Neither calculated nor measured, every value below is a machine-learned model's estimate of what the named method would find. Some random noise has been added.

The table lists the surrogate r2SCAN impurity-modified work of separation for the interface between rhodium (111) and lanthanum scandate (001) containing 4.3 atoms/nm² of oxygen (remark: not checked against measurements) as 1.2 J/m^2.
The surrogate r2SCAN data give the segregation energy (final minus initial energy as the dopant leaves the semiconductor interior for the best interface site) for a single copper interstitial at the buried interface of zirconium nitride-covered germanium (100) (remark: an idealized interface) as about -1.7 eV.
At the surrogate HSE06 level, the binding energy of the complex for neutral pair from neutral constituents (energy cost of separating the pair) for a complex of interstitial Mn and interstitial Zr in cubic Sc2O3 is 0.5 eV.
The association energy (energy released on pairing, with all species neutral) for nitrogen at a site normally held by S immediately neighbouring a single vanadium atom replacing W in single-layer tungsten disulfide, according to surrogate HSE06, is 1.2 eV.
Estimated relaxed work of separation (cost per unit area of detaching the film, with the impurity on the more favourable face) for the titanium aluminide (101)/Al-ended vanadium aluminum carbide (0001) stack with chlorine at 11.9 atoms per nm² between the layers (remark: not checked against measurements) (surrogate r2SCAN): about 0.9 J/m^2.
According to surrogate r2SCAN+rVV10, the work of separation (relaxed separated slabs minus the joined interface, per unit area, with the impurity on its preferred side) for a film of cobalt (0001) on β-gallia-type gallium oxide (100) with nitrogen at 5.7 atoms per nm² at the interface (remark: this method failed a lab check: a work of adhesion's change between two substrates) equals 0.48 J/m^2.
In surrogate HSE06, the cluster binding energy (isolated neutral vacancy and dopants minus the neutral cluster) associated with a cluster of two Bi and one Zn substituted next to a vacancy in diamond-cubic Ge is 4.4 eV.
